| Compound | Theory | Remark | Interlayer separation energy [J/m²] |
|---|---|---|---|
| bilayer NiCrS5 | ML-r2SCAN+rVV10 | this method failed a lab check | 0.380 |
| AgGa(OH)<sub>4</sub> bilayer | ML-r2SCAN+rVV10 | this method failed a lab check | 0.563 |
| Ta<sub>2</sub>AgF<sub>12</sub> bilayer | ML-r2SCAN+rVV10 | this method failed a lab check | 0.259 |
| Sr(OH)<sub>2</sub> bilayer | ML-r2SCAN+rVV10 | this method failed a lab check | 0.477 |
| Nb<sub>2</sub>MnSe<sub>6</sub> bilayer | ML-r2SCAN+rVV10 | this method failed a lab check | 0.350 |
| Ta<sub>2</sub>Pd<sub>3</sub>Se<sub>5</sub> bilayer | ML-r2SCAN+rVV10 | this method failed a lab check | 0.363 |
| Li<sub>3</sub>TeSe<sub>3</sub>(SeH) bilayer | ML-r2SCAN+rVV10 | this method failed a lab check | 0.270 |
| BiOI bilayer | ML-r2SCAN+rVV10 | this method failed a lab check | 0.270 |
| bilayer NbOsSe4 | ML-r2SCAN+rVV10 | this method failed a lab check | 0.366 |
| RhSe bilayer | ML-r2SCAN+rVV10 | this method failed a lab check | 0.541 |
| bilayer GeI2 | ML-r2SCAN+rVV10 | this method failed a lab check | 0.202 |
| Pt<sub>2</sub>GaS<sub>3</sub> bilayer | ML-r2SCAN+rVV10 | this method failed a lab check | 0.495 |